Properties predicted by machine learning for known or invented materials.

When a (10-10) slab of MgAl2C2 [P63mc, #186] is calculated with an ML model of the study of adsorption in HSE06+D4 (starting from r2SCAN's structures), the adsorption energy of S by HSE06+D4 is -2.1 eV. We ran ML-RPBE on a (112) slab of Y3Al4 [Immm, #71] and found that its adsorption energy of N by RPBE is -1.7 eV. We ran ML-r2SCAN meta-GGA on a (321) slab of MgHf3N [Pm-3m, #221] and found that its adsorption energy of O by r2SCAN is -3.6 eV. When the (111) surface of Bi2Pb2O7 [Fd-3m] is calculated with ML-RPBE, the adsorption energy of O by RPBE is 2.9 eV. When a (210) slab of Ta5NiRu6C2 [P-42c, #112] is calculated with an ML model of the study of adsorption in HSE06+D4 (starting from r2SCAN's structures), the adsorption energy of O by HSE06+D4 is -2.1 eV. We ran ML-RPBE on a (001) slab of Ba2Tb3Zn11Ga [I4mm, #107] and found that its adsorption energy of H by RPBE is -0.2 eV. We ran an ML model of the study of adsorption in HSE06 (starting from r2SCAN+rVV10's structures) on the (001) surface of CoPdCu [P4/nmm] and found that its adsorption energy of O by HSE06 is 1.7 eV. We ran an ML model of the study of adsorption in HSE06+D4 (starting from r2SCAN's structures) on the (11-20) surface of CuMoSBr [P63/m] and found that its adsorption energy of S by HSE06+D4 is 0.4 eV. We ran ML-RPBE on a (310) slab of Mg3Zn2Ag5Pd12Au12 [I4/m, #87] and found that its adsorption energy of H by RPBE is -0.2 eV. We ran ML-RPBE on a (112) slab of K2Ti3PtTl2In2 [P-4m2, #115] and found that its adsorption energy of H by RPBE is -0.6 eV. We ran an ML model of the study of adsorption in HSE06 (starting from r2SCAN's structures) on a (110) slab of NbTe4 [P4/mcc, #124] and found that its adsorption energy of O by HSE06 is 1.7 eV. We ran ML-RPBE on a (110) slab of MgCuSb [F-43m, #216] and found that its adsorption energy of CO by RPBE is -0.7 eV. When a (001) slab of La5Ir4 [C2/m, #12] is calculated with an ML model of the study of adsorption in HSE06 (starting from r2SCAN's structures), the adsorption energy of H by HSE06 is -0.8 eV. We ran an ML model of the study of adsorption in HSE06+D4 (starting from r2SCAN's structures) on a (100) slab of ScAl3Si2Ni5 [P4/mmm, #123] and found that its adsorption energy of O by HSE06+D4 is -2.1 eV. When a (001) slab of Pd2Pt2NbAl3 [Pmm2, #25] is calculated with ML-RPBE, the adsorption energy of NH2 by RPBE is -0.3 eV. When the (114) surface of Fr4RuO4 [I4/m] is calculated with ML-RPBE, the adsorption energy of COOH by RPBE is -0.7 eV. We ran an ML model of the study of adsorption in HSE06 (starting from r2SCAN's structures) on the (101) surface of Ba2Sr2GeP2Se10 [P-1] and found that its adsorption energy of F by HSE06 is 0.2 eV. We ran ML-RPBE on a (111) slab of RhAg2Mg [P4/mmm, #123] and found that its adsorption energy of O by RPBE is 0.5 eV. When the (001) surface of Ti6CuGa [Pmm2] is calculated with ML-RPBE, the adsorption energy of N by RPBE is -3.1 eV. We ran ML-r2SCAN meta-GGA on a (110) slab of V6O13 [Cm, #8] and found that its adsorption energy of H2O by r2SCAN is -0.8 eV. When a (10-12) slab of Zr5Gd3N [P63/mcm, #193] is calculated with ML-RPBE, the adsorption energy of H by RPBE is -1.0 eV. When a (001) slab of Ti2Sm2O7 [C2/m, #12] is calculated with ML-RPBE, the adsorption energy of H by RPBE is 0.9 eV. We ran an ML model of the study of adsorption in HSE06 (starting from r2SCAN's structures) on a (211) slab of W2GeB2 [Pm-3m, #221] and found that its adsorption energy of O by HSE06 is -0.8 eV. We ran an ML model of the study of adsorption in HSE06 (starting from r2SCAN's structures) on the (110) surface of MgTeO4 [C2/m] and found that its adsorption energy of CO by HSE06 is -0.4 eV.